Surrogate-model predictions

| Compound | System | Theory | Result |
|---|---|---|---|
| monoclinic HfO2 | 1NN complex of As substituting for Hf with W substituting for Hf | ML-HSE06 | binding energy (positive if they attract) (Fermi level at the conduction band's bottom) -0.51 eV |
| monoclinic ZrO2 | As_O substitutional defect and Sc at a site normally held by Zr side by side | surrogate HSE06 | neutral-state association energy 2.48 eV |